compound & symmetry & case & theory & result \\
\hline
ordered Ba$_{1.5}$Sr$_{0.5}$Mo$_{3}$PbO$_{12}$ & R3m & - & ML-DFT (r2SCAN) & formation energy -2.46 eV per atom \\
ZnZrB$_{2}$O$_{6}$ & R$\bar{3}$c & (0001) slab, from the bulk band edges & ML-DFT (r2SCAN) & ionization potential 6.79 eV \\